Estimates for ideal, clean interfaces

We ran ML-estimated r²SCAN+rVV10 on TiB2(10-11) on an Ag(111) substrate and found that its W_sep is 2.16 J m-2.
We ran ML-estimated r²SCAN+rVV10 on TaGe2(0001) on a Pd3Sn(111) substrate and found that its W_sep is 3.01 J m-2.
When LaRh(010) on an InBO3(10-14) substrate is calculated with ML-estimated r²SCAN+rVV10 (remark: this method failed a lab check: work of separation), the W_sep is 1.47 J m-2.
We ran ML-estimated r²SCAN+rVV10 on TiW(111) [bcc (111)] on a TmTl(100) substrate and found that its W_sep is 3.54 J m-2.
When Cr2AlC(0001) on an AlB2-type YSi2(10-11) substrate is calculated with ML-estimated r²SCAN+rVV10, the W_sep is 3.74 J m-2.
We ran ML-estimated r²SCAN+rVV10 on I41/a AgTcO4(112) on Fm-3m MgO(100) and found that its W_sep is 0.57 J m-2.
When tetragonal YSi2(001) on a WC(10-11) substrate is calculated with ML-estimated r²SCAN+rVV10, the W_sep is 3.65 J m-2.
When CaAg(010) on a MgPd(100) substrate is calculated with ML-estimated r²SCAN+rVV10, the W_sep is 2.6 J m-2.
When Rh(100) on a LiZnN(110) substrate is calculated with ML-estimated r²SCAN+rVV10 (remark: this method failed a lab check: work of separation), the W_sep is 2.67 J m-2.
We ran ML-estimated r²SCAN+rVV10 on LaB6(111) on a MgTiO3(0001) substrate (remark: this method failed a lab check: work of separation) and found that its W_sep is 0.85 J m-2.
We ran ML-estimated r²SCAN+rVV10 on BaAgSb(0001) on a CdCl2(0001) substrate and found that its W_sep is 0.3 J m-2.
We ran ML-estimated r²SCAN+rVV10 on Ni3C(11-23) on a NdCd(100) substrate and found that its W_sep is 3.8 J m-2.
We ran ML-estimated r²SCAN+rVV10 on Ir(100) on a FeAs2(101) substrate (remark: this method failed a lab check: work of separation) and found that its W_sep is 3.73 J m-2.
We ran ML-estimated r²SCAN+rVV10 on Pt(111) on a hexagonal GaN(10-10) substrate (remark: this method failed a lab check: work of separation) and found that its W_sep is 2.49 J m-2.
When P63/mmc Zr(10-10) on P213 CoSi(100) is calculated with ML-estimated r²SCAN+rVV10, the W_sep is 4.11 J m-2.
We ran ML-estimated r²SCAN+rVV10 on Ta3B2(111) on a VP(10-10) substrate and found that its W_sep is 3.6 J m-2.
When an Ag(001)/Zr-terminated aluminium diboride-type ZrB2(0001) stack is calculated with ML-estimated r²SCAN+rVV10 (remark: this method has passed no lab check, and failed one on pairs that react), the W_sep is 3.29 J m-2.
We ran ML-estimated r²SCAN+rVV10 on R-3c Ti2O3(11-20) on P6/mmm BaAg5(10-10) and found that its W_sep is 1.19 J m-2.
When IrGe(001) on a Ru(0001) substrate is calculated with ML-estimated r²SCAN+rVV10, the W_sep is 3.65 J m-2.
When RhSi(110) on a NbGa3(001) substrate is calculated with ML-estimated r²SCAN+rVV10, the W_sep is 2.86 J m-2.
We ran ML-estimated r²SCAN+rVV10 on Tc(0001) on an Au(110) substrate and found that its W_sep is 3.19 J m-2.
We ran ML-estimated r²SCAN+rVV10 on Cu(100) on a CeO2(111) substrate (remark: this method failed a lab check: work of separation) and found that its W_sep is 1.39 J m-2.
We ran ML-estimated r²SCAN+rVV10 on Im-3m Fe(100) on C2/m NbSb2(20-1) and found that its W_sep is 2.84 J m-2.
When I4/mmm CaO2(001) on Pm-3m SrZrO3(100) is calculated with ML-estimated r²SCAN+rVV10, the W_sep is 0.81 J m-2.
We ran ML-estimated r²SCAN+rVV10 on LaSn3(100) on a Ti3Al(10-10) substrate and found that its W_sep is 2.7 J m-2.
We ran ML-estimated r²SCAN+rVV10 on Ca3BiN(100) on a KHgF3(100) substrate and found that its W_sep is 3.28 J m-2.
When ScB2(0001) on an Ag2BaS2(0001) substrate is calculated with ML-estimated r²SCAN+rVV10 (remark: this method failed a lab check: work of separation), the W_sep is 1.93 J m-2.
We ran ML-estimated r²SCAN+rVV10 on R-3m Pt3Te4(0001) on P42/mnm TaO2(110) and found that its W_sep is 0.63 J m-2.
When Pnma Cr3C(010) on P21 Te2O5(001) is calculated with ML-estimated r²SCAN+rVV10 (remark: this method failed a lab check: work of separation), the W_sep is 4.05 J m-2.
When CuS(0001) on a ZrRu(110) substrate is calculated with ML-estimated r²SCAN+rVV10, the W_sep is 3.69 J m-2.
We ran ML-estimated r²SCAN+rVV10 on Ca(100) on a SrHfO3(101) substrate (remark: this method failed a lab check: work of separation) and found that its W_sep is 1.76 J m-2.
We ran ML-estimated r²SCAN+rVV10 on Ru(0001) on MoN(0001) (δ-MoN structure) (remark: this method has passed no lab check, and failed one on pairs that react) and found that its W_sep is 3.97 J m-2.